Surrogate-model predictions

compound & space group & system & theory & remark & result \\
\hline
zinc-blende Si0.5Ge0.5 & F-43m & B_Si–Be_Si complex, compositionally ordered alloy & ML-hybrid DFT (HSE06) & - & pairing energy (isolated defects minus complex) for E_F at the VBM -0.69 eV \\
MgO (magnesium oxide) & - & Cr interstitial migration, q=0 & estimated DFT (r2SCAN) & - & migration barrier 0.48 eV \\
baddeleyite-type hafnium oxide & - & Sn_Hf–H_i complex & ML-hybrid DFT (HSE06) & - & pairing energy (isolated defects minus complex) for Sn_Hf[0] + H_i[+] -> (Sn_Hf-H_i)[+] 0.1 eV \\
alpha-alumina & - & Cu_i–O_i complex & estimated hybrid DFT (HSE06) & shallow levels aren't counted & (2+/+) level's depth below the conduction band minimum 5.55 eV \\
β-gallium oxide & C2/m & C_O–O_i complex & ML-predicted hybrid DFT (HSE06) & shallow levels aren't counted & (4+/2+) level relative to the valence band maximum 1.8 eV \\
AlN (aluminum nitride) & - & La_Al–Sc_Al complex & ML-estimated hybrid DFT (HSE06) & - & pairing energy (isolated defects minus complex) for La_Al[0] + Sc_Al[0] + e⁻ -> (La_Al-Sc_Al)[-] 0.06 eV \\
InGaZnO4 (IGZO) & P2/m & Cr_i–O_i complex, compositionally ordered alloy & ML-estimated hybrid DFT (HSE06) & - & pairing energy (isolated defects minus complex) for Cr_i[3+] + O_i[+] -> (Cr_i-O_i)[4+] -0.27 eV \\
SrTiO3 & I4/mcm & As migration by the interstitial mechanism, tetragonal, charge -1 & ML-predicted DFT (r2SCAN) & - & migration barrier 1.06 eV \\
cubic yttrium oxide & - & Li_Y–Va_Y complex & surrogate hybrid DFT (HSE06) & shallow levels aren't counted & (-/2-) level's depth below the conduction band minimum 3.79 eV \\
c-indium oxide & - & Fe_In–Ni_In complex & ML-hybrid DFT (HSE06) & - & pairing energy (isolated defects minus complex) for E_F at midgap 0.16 eV \\
monoclinic zirconia & P2_1/c & Hf_Zr–Ni_Zr complex & ML-hybrid DFT (HSE06) & - & pairing energy (isolated defects minus complex) for Hf_Zr[0] + Ni_Zr[-] -> (Hf_Zr-Ni_Zr)[-] 0 eV \\
C (carbon) & Fd-3m & Pd_C–Se_C complex & ML-estimated hybrid DFT (HSE06) & shallow levels aren't counted & (2+/+) level relative to the valence band maximum 0.37 eV \\
ZnO (zinc oxide) & - & Fe_Zn–S_O complex & ML-estimated hybrid DFT (HSE06) & - & pairing energy (isolated defects minus complex) for E_F at midgap 0.14 eV \\
Si3N4 & P63/m & Mn migration by the interstitial mechanism, β-phase, charge +3 & surrogate DFT (r2SCAN) & - & migration barrier 0.3 eV \\
zinc-blende silicon carbide & - & Cu_i–Fe_i complex & ML-estimated hybrid DFT (HSE06) & - & pairing energy (isolated defects minus complex) for Cu_i[+] + Fe_i[2+] -> (Cu_i-Fe_i)[3+] -0.39 eV \\
GaAs (gallium arsenide) & - & Al_Ga–Sr_Ga complex & surrogate hybrid DFT (HSE06) & - & pairing energy (isolated defects minus complex) for Al_Ga[0] + Sr_Ga[-] -> (Al_Ga-Sr_Ga)[-] 0.06 eV \\
TiO2 & I41/amd & W migration by the interstitial mechanism, anatase, charge +3 & estimated DFT (r2SCAN) & - & migration barrier 1.87 eV \\
zircon-type ZrSiO4 & - & Ge interstitial migration, q=0 & estimated DFT (r2SCAN) & - & migration barrier 0.44 eV \\
2H-molybdenum disulfide & - & Cl_i–F_i complex & estimated hybrid DFT (HSE06) & shallow levels aren't counted & (0/-) level relative to the valence band maximum 1.26 eV \\
wurtzite GaN & P63mc & C on N's site next to K on Ga's site & ML-predicted hybrid DFT (HSE06) & - & pairing energy (isolated defects minus complex) for E_F at the VBM 4.15 eV \\
2H-tungsten disulfide & P6_3/mmc & N_S–Sn_W complex & ML-hybrid DFT (HSE06) & shallow levels aren't counted & (0/-) level relative to the valence band maximum 0.19 eV \\
diamond cubic Si & Fd-3m & Se on Si's site next to interstitial Li & surrogate hybrid DFT (HSE06) & - & pairing energy (isolated defects minus complex) for Se_Si[+] + Li_i[+] -> (Se_Si-Li_i)[2+] -0.23 eV \\
YF3 & Pnma & Br migration by the interstitial mechanism, orthorhombic, charge -1 & ML-DFT (r2SCAN) & - & migration barrier 0.79 eV \\
Si2N2O (disilicon dinitride oxide) & Cmc2_1 & Cl_O–Ti_Si complex & ML-predicted hybrid DFT (HSE06) & shallow levels aren't counted & (2-/3-) level relative to the valence band maximum 6.34 eV \\